## non-crystalline 76.5HfO2·16.7La2O3·6.8Y2O3
ML-r2SCAN+rVV10 results
remark: a learned potential made the glass
mass density ρm: 8.04 g/cm³